Machine-learning estimates, not calculations

Pnma Co2Si(100) on Fm-3m Rb2PbCl6(100)
functional: estimated r2SCAN+rVV10
remark: this method failed a lab check: work of separation
work of separation: 0.7 J/m2

I41md NbAs(101) on Fm-3m LaTe(100)
functional: estimated r2SCAN+rVV10
work of separation: 2 J/m2

CuAl<sub>2</sub>(101) (I4/mcm)/HfGe<sub>2</sub>(001) (Cmcm)
functional: estimated r2SCAN+rVV10
work of separation: 2 J/m2

Ag(111) (Fm-3m)/CsS(011) (Immm)
functional: estimated r2SCAN+rVV10
remark: this method failed a lab check: work of separation
work of separation: 0.4 J/m2

Zr<sub>3</sub>O(10-11) (R-3c)/Ir<sub>3</sub>Si<sub>4</sub>(100) (Pnma)
functional: estimated r2SCAN+rVV10
work of separation: 4.2 J/m2

Ag<sub>2</sub>F(01-11) (P-3m1)/Ir(111) (Fm-3m)
functional: estimated r2SCAN+rVV10
work of separation: 2.2 J/m2

Fm-3m Co2MnGe(100) on P63/mmc PtSb(10-10)
functional: estimated r2SCAN+rVV10
work of separation: 2.7 J/m2

Ir<sub>3</sub>Si<sub>4</sub>(100) (Pnma)/MnPt(110) (P4/mmm)
functional: estimated r2SCAN+rVV10
work of separation: 3.5 J/m2